# Approximate values from a learned model for possibly hypothetical materials

[ML-r2SCAN+rVV10 on a learned potential's paths] Ca₂Sb₃ in Immm, Sb interstitial migration, path: the easiest: migration energy = 0.1 eV
[ML-r2SCAN meta-GGA] La₂AlWN₅ in P4/nmm (remark: without LO-TO splitting): highest phonon wavenumber at q = 0 (without LO–TO splitting) = 917 cm^-1
[ML-r2SCAN meta-GGA] melt-quenched amorphous silicon strontium oxynitride (Si₀.₈₄Sr₀.₁₆O₀.₇₃₆N₀.₇₃₆) (remark: a learned potential made the glass): static relative permittivity ε_r = 8
[ML-r2SCAN+rVV10] KLiAgSbTe₄ in P4̄2₁m: estimated electronic band gap = 0.4 eV
[ML-r2SCAN meta-GGA] melt-quenched amorphous In₀.₅₃Si₀.₃₃Ta₀.₁₄O₁.₈₁ (remark: a learned potential made the glass): static relative permittivity ε_r = 12
[ML-r2SCAN+rVV10 with HSE06 band edges] NaTbZnSe₃ in Cmcm, Tb vacancy, growth conditions giving the lowest defect formation energy (remark: further charges may be stable): E_form (E_F at midgap) = 1.2 eV
[ML-r2SCAN+rVV10] melt-quenched amorphous Al₀.₄₈Ga₀.₂₇Ta₀.₂₅O₁.₇₅ (remark: a learned potential made the glass): formation energy per atom = -2.8 eV per atom
[ML-r2SCAN meta-GGA] Sr₂Ag₂O₃ in Cc: r2SCAN-calculated ε_inf = 4.6
[ML-RPBE] Sc2MgCo2 in P4/mbm, (201) surface: E_ad of H using RPBE = -0.7 eV
[ML-HSE06, on the structure from r2SCAN+U] GaVO₄ in Imma: high-frequency relative permittivity = 4.6
[ML-r2SCAN meta-GGA] Ca3Zr28Zn11Ir4 in R3m: G = 43 GPa
[ML-r2SCAN+rVV10] cubic SnTe (100) with a cubic LiCl (100) overlayer (remark: this method failed a lab check): work of separation W_sep = 0.2 J m-2
[ML-r2SCAN+rVV10 with HSE06 band edges] single-layer MoS₂/WSi₂ (110) interface (remark: this method failed a lab check): n-SBH = 0.5 eV
[ML-r2SCAN meta-GGA] BaGe2O4 in P212121: average electron effective mass = 1.7 m0
[ML-PBEsol with spin–orbit coupling] TaO in Pm3̄m: resistivity ρ at 300 K = 19 μΩ cm
[ML-r2SCAN+rVV10] cubic RhSi (110) with a tetragonal Sn (100) overlayer (remark: this method failed a lab check): work of separation W_sep = 1.7 J m-2
[ML-r2SCAN+rVV10 with HSE06 band edges] single-layer SnO/Ta (110) interface (remark: this method failed a lab check): n-SBH = 1.6 eV
[ML-r2SCAN meta-GGA] RaMnO₂Se in Cmcm, at T = 300 K: k_L (no isotope scattering) = 7 W/(m K)
[ML-r2SCAN+rVV10] Pt(111) on AlPO4(10−12) (berlinite structure) (remark: this method failed a lab check): work of separation W_sep = 0.7 J m-2
[ML-r2SCAN+U] KFeO₂ in R3̄m, (0001) surface, from the bulk band edges: VBM depth below vacuum = 1.7 eV
[ML-r2SCAN+rVV10 with HSE06 band edges] single-layer MoTe₂/AuIn₂ (111) interface (remark: this method failed a lab check): n-SBH = 0.5 eV
[ML-r2SCAN+rVV10] ilmenite-structured ZnTiO₃ (101̄4)–Pb (001) interface (remark: this method failed a lab check): work of separation W_sep = 0.4 J m-2
[ML-r2SCAN with HSE06 band edges] Ag₂AlSbSe₄ in P1, Se vacancy, growth conditions giving the lowest defect formation energy (remark: further charges may be stable): E_form (E_F at midgap) = 1.6 eV
[an ML model of a learned potential] melt-quenched amorphous silicon aluminum oxynitride (Si₀.₆₃Al₀.₃₇O₁.₀₆₄N₀.₅₀₁): ρ_mass = 2.7 g/cm3